Estimates for ideal, clean interfaces

surrogate r2SCAN+rVV10 run on film of Fm-3m gold (100) on Pbam Ti9Se2 (100) finished: work of separation = 4.03 J/m²
surrogate r2SCAN+rVV10 run on film of P-3m1 silver subfluoride (10-10) on I4/mmm indium (101) finished: work of separation = 1.49 J/m²
surrogate r2SCAN+rVV10 run on thallium (0001) in contact with niobium pentoxide (110) (remark: this method failed a lab check: a work of adhesion's change between two substrates) finished: work of separation = 0.63 J/m²
surrogate r2SCAN+rVV10 run on I4/mcm SrS2(112) on Cmce LaOS(201) finished: work of separation = 0.84 J/m²
surrogate r2SCAN+rVV10 run on Pm-3m Ni3Si(100) on Immm V3B4(001) finished: work of separation = 5.16 J/m²
surrogate r2SCAN+rVV10 run on film of Fd-3m LaRu2 (110) on Pnma Ru4Si3 (001) finished: work of separation = 4.49 J/m²
surrogate r2SCAN+rVV10 run on film of R-3m antimony telluride (0001) on I4/mmm Ba4As2O (110) finished: work of separation = 0.43 J/m²
surrogate r2SCAN+rVV10 run on film of Fm-3m potassium fluoride (100) on Fm-3m manganese sulfide (100) finished: work of separation = 0.7 J/m²
surrogate r2SCAN+rVV10 run on film of Fm-3m lanthanum antimonide (100) on P6/mmm aluminum diboride (10-12) finished: work of separation = 1.51 J/m²
surrogate r2SCAN+rVV10 run on film of Pm-3m NbRh3 (111) on P6_3/mmc Nb2AlC (0001) finished: work of separation = 5.47 J/m²
surrogate r2SCAN+rVV10 run on Fm-3m NaH(100) on I41/a HfGeO4(001) finished: work of separation = 0.83 J/m²
surrogate r2SCAN+rVV10 run on film of R-3m CuRhO2 (10-14) on P4_2/mnm titanium dioxide (110) finished: work of separation = 2.36 J/m²
surrogate r2SCAN+rVV10 run on P-3m1 Ag2F(01-11) on I4/mmm Pt2Si(101) finished: work of separation = 1.61 J/m²
surrogate r2SCAN+rVV10 run on film of P2_1/m molybdenum ditelluride (001) on P6_3mc cadmium selenide (10-10) (remark: this method failed a lab check: work of separation) finished: work of separation = 0.27 J/m²
surrogate r2SCAN+rVV10 run on film of P4/mmm MnIr (110) on Cmce gallium (001) finished: work of separation = 3.53 J/m²
surrogate r2SCAN+rVV10 run on film of I4/mcm potassium azide (112) on P4/nmm NdSF (001) finished: work of separation = 0.41 J/m²